## tantalum(V) oxide (101) surface (C2/m)
ML-r2SCAN meta-GGA results
ionization potential (IP): 7.13 eV